Estimated by a model fitted to DFT

[surrogate r²SCAN+rVV10] NaCl-type HgPo(110)/hexagonal Be(0001): interfacial work of separation = 1.1 J/m^2
[surrogate r²SCAN+rVV10] hexagonal Zr(10-10)/trigonal Hf2N2S(0001) (remark: this method failed a lab check: work of separation): interfacial work of separation = 2.9 J/m^2